Estimated by a model fitted to DFT

We ran ML-predicted r²SCAN+rVV10 on the CrB(111) [Cmcm]/ScTe(10-10) [P6_3/mmc] interface and found that its work of interfacial separation is 1.33 J/m^2.